These calculated values have been blurred a little, so none is exact.

[approximate r²SCAN] The bulk-to-interface segregation energy ΔE_seg (In0.5Al0.5As bulk reference) for N in place of As at the interface of In0.5Al0.5As on In0.5Ga0.5As(001) (0.72×10¹⁴ per cm²) is about -0.04 eV.
Estimated bulk-to-interface segregation energy ΔE_seg (Si0.5Ge0.5 bulk reference) for Pb in place of Ge or Si at the interface of Si0.5Ge0.5 on Si(111) (1.95×10¹⁴ per cm²) (remark: the alloy is an ordered stand-in) (approximate HSE06): about -0.1 eV.
Question: For Sn in place of Al or Ga at the interface of AlAs on GaAs(001) (0.78×10¹⁴ per cm²), what is the bulk-to-interface segregation energy ΔE_seg (GaAs bulk reference) in approximate r²SCAN? Answer: 0.1 eV.
Question: For interstitial F at the Si0.5Ge0.5/Ge(001) interface (incorporated dose: 1.55x10^14 at/cm2) (remark: the alloy is an ordered stand-in), what is the segregation energy from bulk Ge in approximate r²SCAN? Answer: -0.25 eV.
For antimony substituted for germanium or silicon at the interface of Si0.5Ge0.5 grown on Si(111) (incorporated dose: 1.95x10^14 at/cm2) (remark: the alloy is an ordered stand-in), the bulk-to-interface segregation energy ΔE_seg (Si0.5Ge0.5 bulk reference) at the approximate r²SCAN level of theory is 0.0 eV.
If approximate HSE06 is used for aluminum substituted for germanium or silicon at the interface of Si0.75Ge0.25 grown on Si(001) (incorporated dose: 1.69x10^14 at/cm2) (remark: the alloy is an ordered stand-in), the resulting segregation energy from bulk Si is -0.16 eV.
Turning to the O-on-N substitutional defect at the interface of AlN on (0001)-oriented GaN (incorporated dose: 2.85x10^14 at/cm2), the approximate HSE06 bulk-to-interface segregation energy ΔE_seg (AlN bulk reference) amounts to -0.44 eV.
According to approximate r²SCAN, the segregation energy from bulk Si for tin substituted for germanium or silicon at the interface of Si0.5Ge0.5 grown on Si(001) (incorporated dose: 0.84x10^14 at/cm2) (remark: the alloy is an ordered stand-in) equals -0.06 eV.
